Q: What does ML-r²SCAN give for FeCu₁₄Al in P4/mmm?
A: The transport spin polarization is 28 %.

Q: What does ML-r²SCAN give for Ni₆BiZnSb₂ in Fm-3m?
A: The transport spin polarization is 16 %.

Q: What does ML-r²SCAN give for Fe₃Hg₃Mo₂W₄N₁₂ in P2₁/m?
A: The transport spin polarization is -3 %.

Q: What does ML-r2SCAN+U give for EuMoF6 in R-3m?
A: The transport spin polarization is 100 %.

Q: What does ML-r²SCAN give for GdAs in Pm-3m?
A: The transport spin polarization is 24 %.

Q: What does ML-r²SCAN give for Mn₃Ni₃Ge₂ in R3m?
A: The transport spin polarization is 48 %.

Task: estimate the ML-r²SCAN result for Ni2PdPt6 in C2/m.
Answer: transport spin polarization 11 %

Q: What does ML-r²SCAN give for NbCoPt₁₆ in C2/m?
A: The transport spin polarization is 0 %.